Estimates for ideal, clean interfaces

{"compound": "P-3m1 Co2AlSi2(0001) on F-43m BAs(111)B", "method": "surrogate r²SCAN+rVV10", "remark": "this method failed a lab check: work of separation", "interface separation energy [J m-2]": 2.16}
{"compound": "Fm3̄m Al(111)/I4̄2d AgAlS₂(103)", "method": "surrogate r²SCAN+rVV10", "remark": "this method failed a lab check: work of separation", "interface separation energy [J m-2]": 1.03}
{"compound": "P3̄m1 Ba₃MgNb₂O₉(112̄0)/F4̄3m ZnSe(110)", "method": "surrogate r²SCAN+rVV10", "interface separation energy [J m-2]": 0.8}
{"compound": "Fd3̄m ZnGa₂O₄(100)/I4/mmm Ba₃In₂O₆(001)", "method": "surrogate r²SCAN+rVV10", "interface separation energy [J m-2]": 1.51}
{"compound": "P6₃/mmc NbSe₂(0001)/Pm3̄m HfRu(111)", "method": "surrogate r²SCAN+rVV10", "interface separation energy [J m-2]": 2.42}
{"compound": "Pm3̄m NbIr₃(110)/P6₃/mmc Sr(0001)", "method": "surrogate r²SCAN+rVV10", "interface separation energy [J m-2]": 3.23}
{"compound": "Cmc2₁ Cs₂Se₃(110)/Immm LiC(011)", "method": "surrogate r²SCAN+rVV10", "interface separation energy [J m-2]": 0.26}
{"compound": "Fm3̄m Co₂MnAl(100)/P2₁/c MoO₂(010)", "method": "surrogate r²SCAN+rVV10", "interface separation energy [J m-2]": 2.9}
{"compound": "I4/mcm Hf₂Si(001)/I4/mmm Ca₄Sb₂O(001)", "method": "surrogate r²SCAN+rVV10", "remark": "this method failed a lab check: work of separation", "interface separation energy [J m-2]": 1.61}
{"compound": "P4₂/nmc Nb₄O₅(101)/Pmn2₁ Cu₂HgSiSe₄(010)", "method": "surrogate r²SCAN+rVV10", "remark": "this method failed a lab check: work of separation", "interface separation energy [J m-2]": 1.37}
{"compound": "Pm3̄m ScPt₃(100)/P4̄3m Cu₃NbSe₄(100)", "method": "surrogate r²SCAN+rVV10", "remark": "this method failed a lab check: work of separation", "interface separation energy [J m-2]": 1.66}
{"compound": "Pbcn W₂C(111)/Cmcm CaAg(111)", "method": "surrogate r²SCAN+rVV10", "interface separation energy [J m-2]": 2.53}